ML-r²SCAN+rVV10 with HSE06 band edges predicts that the interface between cobalt(0001) and boron oxide (01−11) has an n-SBH of 3.38 eV. ML-r2SCAN gives the crystalline zirconium carbide/a-Al2O3 interface (remark: a learned potential made the glass) a work of separation with slabs frozen at the interface geometry of 1.63 J m-2. ML-r²SCAN+rVV10 predicts that glassy SiO2–B2O3–Al2O3 (81.7 mol% SiO2, 16 mol% B2O3, 2.4 mol% Al2O3) (remark: a learned potential made the glass) has a modulus of elasticity of 51.8 GPa. ML-PBEsol+SOC gives HfGaSe [P4/nmm] a ρ(300 K) of 25.7 μΩ cm. ML-r2SCAN gives Mg8Cd2SeS9 [No. 156] a compression modulus of 59 GPa. ML-r2SCAN predicts that the (20-1) surface of SrB2S4O16 [C2/c] (from the bulk band edges) has an ionization energy of 9.67 eV. ML-HSE06+SOC predicts that the gallium antimonide/Al0.4375Ga0.5625As0.25Sb0.75 heterojunction on GaSb(001) (remark: this method failed a lab check) has a valence band offset ΔE_v (positive if lower in the second layer) of 0.25 eV. ML-r²SCAN with HSE06 band edges predicts that the Pt_As defect in icosahedral boron arsenide (B6As) (remark: further charges may be stable) has a (-/0) CTL above the VBM of 2.17 eV. ML-r²SCAN+rVV10 predicts that glassy HfO2–BaO–Al2O3 (65.6 mol% HfO2, 30.2 mol% BaO, 4.2 mol% Al2O3) (remark: a learned potential made the glass) has a ΔE_form of -3.59 eV atom⁻¹. ML-r²SCAN with HSE06 band edges gives the V_Se defect in Cu2MnSiSe3O [No. 8] (in the growth regime where the defect forms most readily) (remark: further charges may be stable) a defect formation energy at mid-gap of 2.23 eV. ML-r²SCAN+rVV10 predicts that SrPdBi [I41md] has an unscreened plasma frequency of 3.41 eV. ML-r2SCAN predicts that Li3LuAt6 [No. 5] (temperature: 300) has an average LTC at 300 K excluding isotope scattering, from r2SCAN Boltzmann transport calculations of 0.37 W/m·K.